A fitted model's guesses for materials that may not exist.

When B14H14MnP10 (No. 14) is calculated with ML-r²SCAN, the Curie–Weiss temperature is -137 K.